Estimates, from a fitted model

For each compound: ML-estimated band gap [electron-volts]; ML-estimated Debye temperature Θ_D [kelvins]; ML-estimated formation enthalpy [eV/atom]; ML-estimated Hill shear modulus [gigapascals]
Rb4CdAs2S8: 2.57 180 -0.9 9.8
TmAg₃Te₃: 0.56 160 -0.61 16.2
SrCu(IO$_3$)$_4$: 2.50 250 -0.80 19.9
CsSi$_6$BO$_{14}$: 7.73 570 -3.0 51
K$_3$AsS$_4$: 3.07 200 -1.0 6.8
Ho$_{0.94}$Dy$_{0.06}$I$_3$ (space group R-3): 3.41 120 -1.6 8.6
Ga$_7$Sb$_4$P$_3$: 1.28 330 -0.34 41.9
Ti0.9Zr0.1CoSb: 0.95 410 -0.67 77
Mn0.09Zn0.91TiO3: 3.01 550 -2.7 72
SrYCsS3: 3.80 260 -2.2 26.2
Na$_3$In$_2$Zn$_3$Tl$_3$S$_9$: 2.58 210 -0.9 15.9
Tl$_{0.74}$In$_{0.9}$Sn$_{0.26}$Se$_2$: 1.56 150 -0.55 13.6
Li8N1.9O0.1Se: 2.83 580 -0.76 39.9
In1.5Y0.5Se3: 1.27 200 -1.0 18.9
GaAs0.69P0.31: 1.80 370 -0.46 49.4
Sb1.89Cu0.11S3 (space group Pnma): 1.48 220 -0.28 15.6
KBa$_3$TaO$_6$: 4.10 280 -3.0 36.8
MgZn$_3$Te$_{3.96}$S$_{0.04}$: 2.40 220 -0.71 19.8
EuZn0.7Cd0.3GeS4: 2.48 260 -1.2 22.6
SrCu$_2$(AsO$_4$)$_2$: 2.62 340 -1.7 27.5
RbSmSiSe4: 2.60 180 -1.4 13.2
Te$_{0.86}$Se$_{0.14}$: 0.51 150 -0.04 15.5
Ba$_2$Bi$_{0.4}$Gd$_{0.6}$InTe$_5$: 1.21 160 -1.3 16.3
Al0.8Mn0.2N: 3.65 760 -1.4 102
Ga1.9FeBr1.1: 0.99 240 -0.46 22.9
ErSbS$_4$: 1.88 240 -1.1 21.8
Na$_2$In$_2$SnSe$_6$: 2.20 160 -0.78 9.3
Ni$_2$MoSeO$_7$ (space group P2$_1$): 2.74 380 -1.4 37.7
C$_{0.7}$O$_{0.3}$H$_6$NSnI$_3$: 1.44 150 -0.38 5.7
Al$_5$P$_3$Se$_2$S: 2.40 360 -1.0 32.0
KLa$_{0.2}$Ce$_{0.8}$S$_2$: 2.46 260 -2.1 21.9
CeTm(FeO$_3$)$_2$: 1.47 450 -2.9 76